Estimated by a model fitted to DFT

Calculations on a complex of calcium in place of one gallium atom and an extra, interstitial fluorine atom in monoclinic Ga2O3 with ML-estimated HSE06 (remark: shallow levels aren't counted) yield a transition level above valence band (-1/-2) of 1.79 eV. Calculations on Mn replacing a Si atom next to Sc replacing a Si atom in 4H-SiC with surrogate HSE06 (remark: shallow levels aren't counted) yield a position of the 0/-1 level above the VBM of 1.41 eV. With ML-predicted r2SCAN, we obtain for the interstitial Re atom carrying total charge +2 in Sc2O3 (bixbyite) a migration energy of 2.22 eV. With estimated HSE06, we obtain for a zirconium atom occupying a hafnium site paired with an iron atom at an interstitial site in monoclinic HfO2 a neutral binding energy of 0.08 eV.